Estimated by a model fitted to DFT

Within surrogate r²SCAN+rVV10, Cmcm TiSi2(010) on P6/mmm YCo5(0001) is found to have a W_sep of 4.3 J m-2.
Within surrogate r²SCAN+rVV10, the P4/mbm Hf3Ge2(111)/I41/amd YSi2(001) interface is found to have a W_sep of 2.9 J m-2.
Within surrogate r²SCAN+rVV10, Fm-3m Au(110) on Pnma TiB(001) is found to have a W_sep of 3.6 J m-2.
the P-1 HfZrO4(001) [baddeleyite (001)]/P4/nmm SnO(001) interface was studied in surrogate r²SCAN+rVV10, where its W_sep equals 0.8 J m-2.
the Cmc21 MoP2(010)/P63/mmc Zr(10-11) interface was studied in surrogate r²SCAN+rVV10, where its W_sep equals 3.8 J m-2.
the Fm-3m CaO(100)/Fm-3m Li3Sb(110) interface was studied in surrogate r²SCAN+rVV10, where its W_sep equals 0.6 J m-2.
Within surrogate r²SCAN+rVV10, the P63/mmc Ti2AlN(0001)/I4/m CsAgO(110) interface (remark: this method failed a lab check: work of separation) is found to have a W_sep of 3.3 J m-2.
Within surrogate r²SCAN+rVV10, the P4/nmm CuMnAs(001)/P21/m ZrSe3(001) interface (remark: this method failed a lab check: work of separation) is found to have a W_sep of 1.4 J m-2.
a Ca(001)/wurtzite-structured AlN(10−10) stack was studied in surrogate r²SCAN+rVV10 (remark: this method failed its lab check), where its W_sep equals 1.7 J m-2.
the Im-3m W(110)/Pnma PbBr2(001) interface was studied in surrogate r²SCAN+rVV10 (remark: this method failed a lab check: work of separation), where its W_sep equals 1 J m-2.
Within surrogate r²SCAN+rVV10, the R-3m Ti8C5(01-15)/I4/mmm In(001) interface is found to have a W_sep of 2.4 J m-2.
Within surrogate r²SCAN+rVV10, the F-43m ZnS(100)/R-3m BaTiF6(01-12) interface is found to have a W_sep of 0.4 J m-2.
the P63/mmc CuScO2(11-22)/P-42m AgIn5Se8(001) interface was studied in surrogate r²SCAN+rVV10, where its W_sep equals 1.1 J m-2.
Within surrogate r²SCAN+rVV10, an Au(111)/rock salt-structured KBr(110) stack (remark: this method failed a lab check: a work of adhesion's change between two substrates) is found to have a W_sep of 0.5 J m-2.
Within surrogate r²SCAN+rVV10, the Pm-3m TiRe(100)/Fd-3m PrMg2(111) interface is found to have a W_sep of 3.5 J m-2.
the R-3m MoB2(10-14)/P63/mmc Nb2AlC(0001) interface was studied in surrogate r²SCAN+rVV10, where its W_sep equals 5.1 J m-2.